Estimates, from a fitted model

ML-estimated volume per atom [Å³]
MoBe3 9.74
Al2CoMnO6 9.34
KAlSe2 (#140) 27.5
CaBr2O6 15.42
Si3AgSeN3O 14.37
Sc6Cu16Si7 14.07
W18S49 20.1
InCu3Mn4O12 9.51
BaNaInH6 14.15
EuSbSe2I 31.0
KFeO 19.39
SnH14Ge6S2F4 14.21
InCuPO4 (#62) 12.49
K2Li2GeO4 13.71
MnSPO 17.56
Cd3.84Hg0.16SiS6 22.9